Machine-learning estimates for materials that may not exist (not calculations)

a-Ga-W-Na-Ti-O (cation ratio Ga:W:Na:Ti = 43:23:19:15)
functional: ML-r²SCAN with HSE06's shift
remark: a learned potential made the glass; this method failed a lab check
estimated optical band gap Eg from the Tauc plot: 4.29 eV

a-Lu-Sr-Te-O (cation ratio Lu:Sr:Te = 77:11:12)
functional: ML-r²SCAN with HSE06's shift
remark: a learned potential made the glass; this method failed a lab check
estimated optical band gap Eg from the Tauc plot: 4.17 eV

a-Hf35.1B6.7O14N44.2
functional: ML-r²SCAN with HSE06's shift
remark: a learned potential made the glass; this method failed a lab check
estimated optical band gap Eg from the Tauc plot: 2.96 eV

amorphous As47In19Ge7S27
functional: ML-r²SCAN with HSE06's shift
remark: a learned potential made the glass; this method failed a lab check
estimated optical band gap Eg from the Tauc plot: 0.91 eV

a-Si23.1Zr6.2Sr4.6Ga4.6O44.3N17.2
functional: ML-r²SCAN with HSE06's shift
remark: a learned potential made the glass; this method failed a lab check
estimated optical band gap Eg from the Tauc plot: 4.22 eV

a-La-W-O (cation ratio La:W = 79:21)
functional: ML-r²SCAN with HSE06's shift
remark: a learned potential made the glass; this method failed a lab check
estimated optical band gap Eg from the Tauc plot: 4.39 eV

a-Ba-B-Mg-O (cation ratio Ba:B:Mg = 54:28:18)
functional: ML-r²SCAN with HSE06's shift
remark: a learned potential made the glass; this method failed a lab check
estimated optical band gap Eg from the Tauc plot: 4.75 eV

a-Zn-Nb-Si-In-O (cation ratio Zn:Nb:Si:In = 31:30:30:9)
functional: ML-r²SCAN with HSE06's shift
remark: a learned potential made the glass; this method failed a lab check
estimated optical band gap Eg from the Tauc plot: 4.43 eV